OSeSi (space group P4/nmm, No. 129); ML-r²SCAN; estimated band gap E_g: 3.06 eV
La3Al8In10Pt3Au4 (space group Cm); ML-r²SCAN; estimated band gap E_g: 0.00 eV